Surrogate-model predictions

According to ML-HSE06 hybrid DFT, an arsenic–nitrogen defect pair (As_O–N_O) in ordered Hf0.5Zr0.5O2 (space group Pc) (modeled as an ordered alloy) has a complex binding energy ((As_O–N_O)[8+] formed from As_O[5+] + N_O[3+], isolated defects minus complex) of 0 eV.
At the ML-HSE06 hybrid DFT level, a zirconium–lithium defect pair (Zr_Al–Li_i) in alpha-Al2O3 (space group R-3c) shows a complex binding energy (neutral pair from neutral constituents, isolated defects minus complex) of 1.97 eV.
According to ML-predicted HSE06 hybrid DFT, Ge on Al's site next to Re on Al's site in wurtzite AlN (space group P63mc) has a complex binding energy (neutral pair from neutral constituents, isolated defects minus complex) of 1.33 eV.
According to estimated HSE06 hybrid DFT, a gallium–strontium defect pair (Ga_Mg–Sr_Mg) in MgO has a complex binding energy (Fermi level in the middle of the gap, isolated defects minus complex) of 0.11 eV.
According to surrogate HSE06 hybrid DFT, B on In's site next to Ta on In's site in zinc-blende InP (space group F-43m) has a complex binding energy ((B_In–Ta_In)[+] formed from B_In[0] + Ta_In[+], isolated defects minus complex) of 0.03 eV.
At the ML-estimated HSE06 hybrid DFT level, Ta on Hf's site next to interstitial Ni in monoclinic HfO2 (space group P21/c) shows a complex binding energy ((Ta_Hf–Ni_i)[2+] formed from Ta_Hf[+] + Ni_i[+], isolated defects minus complex) of -0.16 eV.
According to ML-predicted HSE06 hybrid DFT, a scandium–tellurium defect pair (Sc_Zn–Te_Zn) in ZnTe has a complex binding energy ((Sc_Zn–Te_Zn)[0] formed from Sc_Zn[+] + Te_Zn[-], isolated defects minus complex) of 0.47 eV.
According to estimated HSE06 hybrid DFT, a vacancy–lithium defect pair (V_N–Li_i) in GaN has a complex binding energy ((V_N–Li_i)[0] formed from V_N[-] + Li_i[+], isolated defects minus complex) of 1.29 eV.